Crystal & Space group & Case & Theory & Isotopically pure lattice thermal conductivity [W/(m K)] \\
\hline
AsS$_{2}$F & Pnna, orthorhombic & at T = 300 K & ML-r2SCAN+rVV10 & 1.45 \\